ML estimates:

ML-r2SCAN with HSE06 band edges run on ErH2/diamond(110) Schottky junction (remark: this method failed a lab check; 4f levels left out) finished: Schottky barrier height for electrons = 4.28 eV
ML-r2SCAN with HSE06 band edges run on CuAl2 on 6H-SiC(0001) (remark: this method failed a lab check) finished: Schottky barrier height for electrons = 1.18 eV
ML-r2SCAN with HSE06 band edges run on Nb3Ge on GaN(000-1) (remark: this method failed a lab check) finished: Schottky barrier height for electrons = 0.82 eV
ML-r2SCAN with HSE06 band edges run on AuZn on ZnTe(001) (remark: this method failed a lab check) finished: Schottky barrier height for electrons = 1.19 eV
ML-r2SCAN with HSE06 band edges run on ScAl3/AlGaAs2(001) Schottky junction (remark: this method failed a lab check) finished: Schottky barrier height for electrons = 0.68 eV
ML-r2SCAN with HSE06 band edges run on Zn/N-terminated diamond(110) Schottky junction (remark: this method failed a lab check) finished: Schottky barrier height for electrons = 2.34 eV
ML-r2SCAN with HSE06 band edges run on TiSi on 4H-SiC(000-1) (remark: this method failed a lab check) finished: Schottky barrier height for electrons = 1.18 eV
ML-r2SCAN with HSE06 band edges run on PdSn4/GaP(001) Schottky junction (remark: this method failed a lab check) finished: Schottky barrier height for electrons = 1.27 eV
ML-r2SCAN with HSE06 band edges run on MoB/AlN(10-10) Schottky junction (remark: this method failed a lab check) finished: Schottky barrier height for electrons = 2.73 eV
ML-r2SCAN with HSE06 band edges run on NiSi2/ZnO(000-1) Schottky junction (remark: this method failed a lab check) finished: Schottky barrier height for electrons = -0.07 eV
ML-r2SCAN with HSE06 band edges run on TiGa3 on BAs(001) (remark: this method failed a lab check) finished: Schottky barrier height for electrons = 1.13 eV
ML-r2SCAN with HSE06 band edges run on ErAu/CdS(0001) Schottky junction (remark: this method failed a lab check; 4f levels left out) finished: Schottky barrier height for electrons = -0.34 eV
ML-r2SCAN with HSE06 band edges run on ErS on AlGaN2(000-1) (remark: this method failed a lab check; 4f levels left out) finished: Schottky barrier height for electrons = 1.35 eV
ML-r2SCAN with HSE06 band edges run on Co2Si/Ge(111) Schottky junction (remark: this method failed a lab check) finished: Schottky barrier height for electrons = 0.59 eV
ML-r2SCAN with HSE06 band edges run on Sc3RuC4 on ZnO(0001) (remark: this method failed a lab check) finished: Schottky barrier height for electrons = -0.59 eV
ML-r2SCAN with HSE06 band edges run on AuIn2/InP(001) Schottky junction (remark: this method failed a lab check) finished: Schottky barrier height for electrons = 0.46 eV